| compound | space group | system | method | result |
|---|---|---|---|---|
| C5H3N3 | P212121 | at 300 K | ML-DFT-r2SCAN | monoisotopic lattice thermal conductivity 1.63 W m-1 K-1 |
| LaSbOTe$_2$ | P4/nmm, tetragonal | - | ML-DFT-HSE06 | estimated E$_g$ 0.16 eV |